Within ML-r2SCAN, Te₃As₂Rh₆Pb₄ (space group P-42m) is found to have a plasma frequency of 2.76 eV.

AsP3 (space group Pm) was studied in ML-r2SCAN, where its plasma frequency equals 1.49 eV.

Within ML-r2SCAN, Co2Cu3PdPt18 (space group Pmmm) is found to have a plasma frequency of 4.75 eV.

Within ML-r2SCAN, CrNiB₃ (space group Cmcm) is found to have a plasma frequency of 2.73 eV.